Within ML-r²SCAN+rVV10 with HSE06 band edges, Fe(110) on Sr-terminated orthorhombic perovskite-type SrZrO₃(101) is found to have a barrier height ΦBn of 1.34 eV.

K0.5Ag0.5NbO3/BaZr0.75Ti0.25O3 on NaTaO3(001) was studied in an ML model of a dielectric-dependent hybrid with spin–orbit coupling (remark: this method failed a lab check), where its ΔEc (BaZr₀.₇₅Ti₀.₂₅O₃ relative to K₀.₅Ag₀.₅NbO₃) equals 1.15 eV.

Within ML-HSE06 with spin–orbit coupling, the Zn₀.₂₅Cd₀.₇₅S₀.₈₇₅Se₀.₁₂₅/CdS₀.₉₃₇₅Te₀.₀₆₂₅ interface, (110) orientation, at the in-plane lattice constant of GaSb (remark: this method failed a lab check) is found to have a ΔEc (CdS₀.₉₃₇₅Te₀.₀₆₂₅ relative to Zn₀.₂₅Cd₀.₇₅S₀.₈₇₅Se₀.₁₂₅) of -0.02 eV.

Within ML-r²SCAN+rVV10, PtAu2(NH3)2(CN)4 in C2/c is found to have an average electron effective mass of 0.47 mₑ.

Within ML-r²SCAN+U, SrFe₃(As₂O₇)₂ in P2₁/c (remark: without LO-TO splitting) is found to have a highest phonon wavenumber at q = 0 (without LO–TO splitting) of 921 1/cm.

Mg on diamond(001) was studied in ML-r²SCAN with HSE06 band edges (remark: this method failed a lab check), where its barrier height ΦBn equals 4.47 eV.

Within ML-optB86b-vdW, Rb₂Tl₄Br₃ in C222 is found to have a formation enthalpy of -0.87 eV/atom.

N on Ti's site in BeTiN2 in Pna21 was studied in ML-hybrid DFT (HSE06) (remark: further charges may be stable), where its ε(0/-1) − Ev equals 2.31 eV.

a film of MgSiAs₂(110) on Dy₂O₃(110) was studied in ML-r²SCAN+rVV10 with HSE06 band edges (remark: 4f levels left out), where its ΔEv (MgSiAs₂ relative to Dy₂O₃) equals 2.95 eV.

A dilute Y impurity in Bi in C2/m was studied in ML-r²SCAN+rVV10, where its solution energy relative to the elemental solute equals -1.32 eV.

AlSb(100)/CaH₂(001) was studied in ML-r²SCAN+rVV10 (remark: this method failed a lab check), where its ideal work of separation equals 1.12 J m-2.

V on Al's site in CsTaAl2O6 in Pmn21 was studied in ML-hybrid DFT (HSE06) (remark: further charges may be stable), where its ε(0/-1) − Ev equals 4.54 eV.

Within ML-DFT (r2SCAN), BaPdAg₂In₄ in R-3m is found to have a shear modulus of 20.7 GPa.

Within ML-DFT (r2SCAN), the hafnium–titanium anti-site defect pair in ordered Hf₀.₅Ti₀.₅N in Fd-3m (charge: 0) is found to have an E_f (close antisite pair) of -0.04 eV.

Rb₃NaAg₂Sb₂ in P-1 was studied in ML-r²SCAN+rVV10 (remark: without LO-TO splitting), where its highest phonon wavenumber at q = 0 (without LO–TO splitting) equals 200 1/cm.

the GaSb/In₀.₇₅Al₀.₂₅As₀.₅₆₂₅Sb₀.₄₃₇₅ interface, (001) orientation, at the in-plane lattice constant of In₀.₂₅Ga₀.₇₅As was studied in ML-HSE06 with spin–orbit coupling (remark: this method failed a lab check), where its ΔEc (In₀.₇₅Al₀.₂₅As₀.₅₆₂₅Sb₀.₄₃₇₅ relative to GaSb) equals -0.39 eV.